Fe on Li's site in Li2MgTiO4 [Ima2] was studied in ML-r²SCAN with HSE06 band edges (remark: further charges may be stable), where its trap level Et − Ev (0/−) equals 4.29 eV. Within ML-r²SCAN+rVV10, the (001) surface of LaSb2Se [P4/nmm] is found to have a work function Φ of 4.85 eV.